{"formula": "hexagonal Cl6Eu4O", "sg": "#186", "case": "T/K = 300", "xc": "ML-r2SCAN+rVV10", "phonon frequency at which cumulative κ_lat reaches 90% of the total [cm⁻¹]": 78}
{"formula": "LaZnSbO", "sg": "P21", "case": "at 300 K", "xc": "ML-r2SCAN", "phonon frequency at which cumulative κ_lat reaches 90% of the total [cm⁻¹]": 165}
{"formula": "monoclinic F18Pb2SnSr3", "sg": "#15", "case": "T/K = 300", "xc": "ML-r2SCAN", "phonon frequency at which cumulative κ_lat reaches 90% of the total [cm⁻¹]": 215}
{"formula": "monoclinic HgMg2Te3", "sg": "#9", "case": "T/K = 300", "xc": "ML-r2SCAN+rVV10", "phonon frequency at which cumulative κ_lat reaches 90% of the total [cm⁻¹]": 67}
{"formula": "monoclinic PS", "sg": "#12", "case": "T/K = 300", "xc": "ML-r2SCAN+rVV10", "phonon frequency at which cumulative κ_lat reaches 90% of the total [cm⁻¹]": 215}
{"formula": "trigonal La3O6Pt", "sg": "#157", "case": "T/K = 300", "xc": "ML-r2SCAN", "phonon frequency at which cumulative κ_lat reaches 90% of the total [cm⁻¹]": 123}
{"formula": "SrZnO2", "sg": "P3121", "case": "at 300 K", "xc": "ML-r2SCAN", "phonon frequency at which cumulative κ_lat reaches 90% of the total [cm⁻¹]": 186}
{"formula": "monoclinic I3Ru", "sg": "#15", "case": "T/K = 300", "xc": "ML-r2SCAN+U+rVV10", "phonon frequency at which cumulative κ_lat reaches 90% of the total [cm⁻¹]": 70}
{"formula": "orthorhombic AgK2Sb", "sg": "#63", "case": "T/K = 300", "xc": "ML-r2SCAN+rVV10", "phonon frequency at which cumulative κ_lat reaches 90% of the total [cm⁻¹]": 81}
{"formula": "monoclinic Ba2O6PuSr", "sg": "#14", "case": "T/K = 300", "xc": "ML-r2SCAN+U", "phonon frequency at which cumulative κ_lat reaches 90% of the total [cm⁻¹]": 208}
{"formula": "orthorhombic BaCaMn4O6", "sg": "#28", "case": "T/K = 300", "xc": "ML-r2SCAN", "phonon frequency at which cumulative κ_lat reaches 90% of the total [cm⁻¹]": 246}
{"formula": "monoclinic K2NaO4V", "sg": "#12", "case": "T/K = 300", "xc": "ML-r2SCAN", "phonon frequency at which cumulative κ_lat reaches 90% of the total [cm⁻¹]": 235}
{"formula": "tetragonal AsFSnZn", "sg": "#129", "case": "T/K = 300", "xc": "ML-r2SCAN", "phonon frequency at which cumulative κ_lat reaches 90% of the total [cm⁻¹]": 172}
{"formula": "triclinic As10CaSi7", "sg": "#1", "case": "T/K = 300", "xc": "ML-r2SCAN", "phonon frequency at which cumulative κ_lat reaches 90% of the total [cm⁻¹]": 151}
{"formula": "monoclinic La2ScTe6Y", "sg": "#14", "case": "T/K = 300", "xc": "ML-r2SCAN", "phonon frequency at which cumulative κ_lat reaches 90% of the total [cm⁻¹]": 103}
{"formula": "CoMn2F6", "sg": "P42/mnm", "case": "at 300 K", "xc": "ML-r2SCAN+U", "phonon frequency at which cumulative κ_lat reaches 90% of the total [cm⁻¹]": 196}